ML estimates for real and hypothetical materials (not first-principles results)

When B1 Gd1 H3 Li5 O7 in P6_3/m is calculated with ML-HSE06, the electronic permittivity is 2.63.
When Cs1 Gd1 O4 Ti1 in P2_12_12_1 is calculated with ML-r2SCAN+rVV10 and HSE06, the electronic permittivity is 3.46.
When Bi1 Na1 O6 Si2 in C2/c is calculated with ML-r²SCAN, the electronic permittivity by r2SCAN is 3.27.
When yttrium nitride in Cmmm is calculated with ML-B3LYP, the electronic permittivity is 8.01.
When Ba2 F12 Li2 Ni1 in P-1 is calculated with ML-HSE06, the electronic permittivity is 2.82.
When ThAgAsO in C2/m is calculated with ML-r²SCAN, the electronic permittivity by r2SCAN is 12.8.
We ran ML-r²SCAN on Au3 S4 Ta1 in P-43m and found that its electronic permittivity is 6.41.
When Al1 Ge2 Li1 P4 in I-4 is calculated with ML-r²SCAN, the electronic permittivity by r2SCAN is 9.2.
When Nd2O2Se in I4/mmm is calculated with ML-r²SCAN, the electronic permittivity is 5.60.
We ran ML-HSE06 on Ge2 Ni1 O6 in Pmm2 and found that its electronic permittivity is 6.11.
When Sr6HfO8 in Fm-3m is calculated with ML-HSE06, the electronic permittivity is 3.19.
We ran ML-r²SCAN on Cd1 S1 Te1 Zn1 in I-4m2 and found that its electronic permittivity is 6.76.
We ran ML-HSE06 on B2 La2 Na2 O10 Te1 in Pc and found that its electronic permittivity is 3.11.
When Ca5In2Te6 in R-3m is calculated with ML-r2SCAN and r2SCAN+rVV10, the electronic permittivity is 7.82.
When Hf3 S8 Si1 in C2/m is calculated with ML-r2SCAN and r2SCAN+rVV10, the electronic permittivity is 6.74.
We ran ML-r²SCAN on Cd1 Nd2 O2 S2 in P4_2/nmc and found that its electronic permittivity by r2SCAN is 5.45.